amorphous Hf₂₀.₈La₁₂.₅Sc₂.₅O₆₄.₂ by ML-DFT-r2SCAN (remark: a learned potential made the glass) → DC dielectric constant 21.4
interface between Bi(0001) and BeAl₂O₄(101) (olivine structure) by ML-r2SCAN+rVV10 with HSE06 band edges → n-type Schottky barrier 4.97 eV
Pb₇PtZr₃O₁₈ (space group P2₁2₁2) by ML-r2SCAN+rVV10 → estimated VBM–CBM gap 0.85 eV
Pm-3m CsPbF3(110) on P63/mmc SrAgP(0001) by ML-r2SCAN+rVV10 (remark: this method failed a lab check) → work of separation per unit area 0.86 J/m²
HoGd₃Ge₄O₁₄ (space group R3̄m) by ML-HSE06, on the structure from r2SCAN → ε∞ 3.98
LiAlP2O7 (space group C2) by ML-r2SCAN+rVV10 → estimated VBM–CBM gap 6.66 eV
Zn₂ZrRa₄Ge₃O₁₄ (space group P2₁) by ML-DFT-r2SCAN → shear modulus μ 34.8 GPa
Na₁₀Si₅Hg₅Se₁₂O₈ (space group R3̄) by ML-r2SCAN+rVV10 → formation energy per atom -1.45 eV per atom
Zn₆Ca₅Sr (space group Pm3̄m) by ML-DFT-r2SCAN → estimated VBM–CBM gap 0.00 eV
MoNb₂BaO₆ (space group Cmcm) by ML-DD-r2SCANH with spin-orbit coupling → estimated VBM–CBM gap 2.22 eV
CuPt₃Rh₄ (space group C2/m), (010) face by ML-DFT-r2SCAN → surface energy 2.23 J/m²
Pd₂₀Ag₂Co₆Fe₃Sc₄ (space group C2/m) by ML-DFT-r2SCAN → estimated VBM–CBM gap 0.00 eV